# Machine-learning estimates for real and hypothetical materials

- amorphous Zn–Al–O–N (37.9 at.% Zn, 10.7 at.% Al, 46.2 at.% O and 5.1 at.% N): ML-r²SCAN+rVV10 (remark: a learned potential made the glass) Young's modulus 99 GPa
- amorphous SiCN:H (18 at.% Si, 16 at.% C, 10 at.% N and 56 at.% H, 1.831 g/cm3): ML-r²SCAN+rVV10 (remark: a learned potential made the glass) Young's modulus 60 GPa
- amorphous Zr16.6Ta11.6Ge3.1O68.6: ML-r²SCAN+rVV10 (remark: a learned potential made the glass) Young's modulus 112 GPa
- amorphous germanium zirconium hafnium bismuth oxide (Ge0.45Zr0.38Hf0.1Bi0.07O1.965): ML-r²SCAN+rVV10 (remark: a learned potential made the glass) Young's modulus 92 GPa
- amorphous (Hf0.5Zr0.31Ti0.19)O2: ML-r²SCAN+rVV10 (remark: a learned potential made the glass) Young's modulus 141 GPa
- amorphous CoFeHfB (atomic ratio Co:Fe:Hf:B = 72:7:3:18): ML-DFT-r2SCAN (remark: a learned potential made the glass; the modulus is about 15% above a fully relaxed glass's) Young's modulus 174 GPa
- amorphous NiHfZr (atomic ratio Ni:Hf:Zr = 50:26:24): ML-DFT-r2SCAN (remark: a learned potential made the glass; the modulus is about 15% above a fully relaxed glass's) Young's modulus 93 GPa
- amorphous Si21.1Al10.7Y3.9O64.2: ML-r²SCAN+rVV10 (remark: a learned potential made the glass) Young's modulus 83 GPa